Calculated results with some random noise added

| Compound | Space group | Case | Functional | Remark | Result |
|---|---|---|---|---|---|
| Si | - | La interstitial in the +3 charge state, diamond-cubic | approximate HSE06 | At the highest saddle the closed shell isn't the lowest electronic state; If the spin changes on the way, to 2 unpaired electrons, the barrier in r2SCAN could be as low as 0.94 eV; If the spin changes on the way, to 2 unpaired electrons, the barrier in HSE06 could be as low as 1.17 eV | kinetic barrier to long-range diffusion (in all three dimensions) 0.77 eV |
| 4H-SiC | - | substitutional Al on the Si sublattice next to O on the C site | approximate HSE06 | - | energy lowering upon pairing, Al_Si(-1) + O_C(+2) → Al_Si–O_C(+1) 1.58 eV |
| polar orthorhombic HfO2 | Pca21 | zirconium replacing a hafnium atom paired with the hafnium vacancy | approximate HSE06 | Zr_Hf–v_Hf(0) has rearranged away from the named sites; the host may rearrange around Zr_Hf–v_Hf(0); Zr_Hf–v_Hf can rearrange into a lower defect; v_Hf(0) can rearrange into a lower defect; the host may rearrange around v_Hf(0); v_Hf can rearrange into a lower defect | neutral-state association energy 0.01 eV |
| wurtzite AlN | P63mc | Ga-on-Al substitution directly beside O at a site normally held by N | approximate HSE06 | - | Fermi-level-dependent binding energy at the conduction band's bottom 1.08 eV |
| monoclinic ZrO2 | P21/c | Ge_Zr-N_O complex | approximate HSE06 | Ge_Zr–N_O(+5) has rearranged away from the named sites | transition level for +5/+4 relative to the VBM 0.26 eV |
| α-quartz SiO2 | - | first-neighbour pair formed by one Sn atom in place of a host Si atom and the Cu interstitial | approximate HSE06 | the host may rearrange around Sn_Si–Cu_i(-1); the host may rearrange around Cu_i(-1) | energy gain upon Sn_Si(0) + Cu_i(-1) → Sn_Si–Cu_i(-1) 2.78 eV |
| sinoite (Si2N2O) | - | nearest-neighbour pair of the V_O defect and F occupying one O site | approximate HSE06 | - | pair binding energy at total charge +1 -0.13 eV |
| hafnon, HfSiO4 | - | Al on Si's site next to Si on Hf's site | approximate HSE06 | Al_Si–Si_Hf can rearrange into a lower defect | transition level above valence band (0/-1) 1.12 eV |
| wurtzite GaN | P63mc | Li in place of one Ga atom beside Ge on the Ga site | approximate HSE06 | - | energy gain upon Ge_Ga(+1) + Li_Ga(-1) → Ge_Ga–Li_Ga(0) 0.68 eV |